Machine-learning estimates for known or invented materials:

ML-r²SCAN+rVV10 gives the point defect V_Cd× in SrCd2Sb2 in Pnma (Cd-rich) an E_form of 0.7 eV.

ML-DFT-r2SCAN predicts that V3Pt4 in I4/mmm (remark: without LO-TO splitting) has an ω_max(Γ) of 261 cm^-1.

ML-r²SCAN+D3 gives amorphous Si-S-Se (35 at.% S and 6 at.% Se, balance Si) (remark: a learned potential made the glass) a predicted band gap Eg excluding band-tail states of 1.9 eV.

ML-r²SCAN+rVV10 gives Pmmn CuTe(001) on P-3m1 BaMg2Bi2(0001) (remark: this method failed a lab check) an ideal work of separation (W_sep) of 0.4 J/m².

ML-r²SCAN+rVV10 with HSE06 band edges gives the Tl (10-10)/single-layer MoSSe (Se side down) junction (remark: this method failed a lab check) a ΦBn of 0.5 eV.

ML-r²SCAN+rVV10 predicts that amorphous Hf58Si21Al21 oxide (remark: a learned potential made the glass) has an energy of formation of -3.5 eV/atom.

ML-HSE06 + SOC predicts that the junction between AlAs and AlAsP (P fraction 0.75) grown on GaAs0.3125P0.6875(001) (remark: this method failed a lab check) has an Ec(second layer) - Ec(first layer) of -0.1 eV.

ML-DFT-HSE06 gives a vanadium dopant on a niobium site in gallium niobate in Cmcm (remark: further charges may be stable) an E(0/-1) - E_VBM of 3.5 eV.

ML-DFT-PBEsol predicts that ScZr8W9Ni3Sn9 in P31m has a bulk modulus B0 of 160 GPa.

ML-HSE06 + SOC gives InAs/In0.25Al0.4375Ga0.3125Sb on InP(001) (remark: this method failed a lab check) an Ec(second layer) - Ec(first layer) of 1.1 eV.

ML-DFT-HSE06 gives YGdAuSe3 in Pc a predicted energy band gap of 1.0 eV.

ML-DFT-HSE06 gives Tl9SbRh3F21 in Fm-3m a predicted energy band gap of 3.2 eV.